Estimates, from a fitted model

# ML-estimated elastic stiffness c_12 [GPa]; ML-estimated total thermal conductivity [W m⁻¹ K⁻¹]; ML-estimated bulk modulus [GPa]
Co3MnNb2O9, 132, 2.25, 160
Pb0.3Sn0.7, 38.5, 24.3, 46
GeC (germanium carbide), 114, 536, 200
Co3B2, 168, 20.5, 250
Ce2Ti2O7, 113, 1.95, 160
Cu0.95Au0.05, 123, 271, 150
Be2GeSe4, 33.5, 5.4, 54
ordered In0.75Ga0.25, 34.6, 60, 44
PdCl (palladium monochloride), 33.7, 5.7, 35
Br0.2N1.8, 7.9, 1.84, 9
MnAlCr2Ni2, 96, 8.3, 150
Ca3TlCl3F4, 26.4, 1.31, 44
Ba2ScCoPO3, 73, 4.25, 80
Zn0.8Ni6.32Mo0.528W0.352, 163, 22.7, 210
Mg2Ge0.06Sn0.94, 22.8, 4.68, 43
K3Ba2NbN4, 28.4, 1.39, 42
KYbO2, 42.4, 4.29, 90
Ce2Al2Co3, 61, 3.37, 90
Rb2AgBiCl6 (rubidium silver bismuth chloride), 20.9, 0.433, 27
Ir0.31Ag0.69, 129, 67, 160
YO2B2N, 102, 7.4, 100
Tb3V18Sn9Ir2, 77, 3.03, 120
ZnPtO3, 164, 8.4, 190
Rh2P4Pb3O16, 37.3, 1.81, 57
P63/mmc Mn3.22Sn0.78, 50, 4.84, 76
Ca12HgPd2O17, 75, 2.47, 120
SbTe, 22.3, 1.05, 38
Li3Cr4W6O28, 66, 2.36, 100
Na7Al2H13, 13.6, 3.11, 30
Al0.8Co2.2752Ni4.0448W0.88, 171, 24.9, 220
tetragonal GaSbS4 (No. 82), 2.98, 2.17, 21
Sb5.9Te1.1Mo3, 74, 3.78, 110